Neural-network predictions (not first-principles results).

ML-r²SCAN+rVV10 run on monoclinic SnBi6Sb2Se (C2), neutral vacant tin site, tin chemical potential at its upper limit finished: ΔEf = 0.8 eV
ML-r2SCAN run on triclinic BaAs2S4 (P1), neutral vacant sulfur site, sulfur chemical potential at its upper limit finished: ΔEf = 0.8 eV
ML-r2SCAN run on cubic Ti3SnN (Pm-3m), neutral vacant nitrogen site, nitrogen chemical potential at its upper limit finished: ΔEf = 3.8 eV
ML-r2SCAN run on hexagonal AlV2GaRh (P-6), neutral vacant aluminum site, aluminum chemical potential at its upper limit finished: ΔEf = 2.5 eV